Properties predicted by machine learning for possibly hypothetical materials (not calculations)

With ML-DFT-r2SCAN, we obtain for Li2Sr2AsP (R3m) a predicted band-gap energy of 1.6 eV.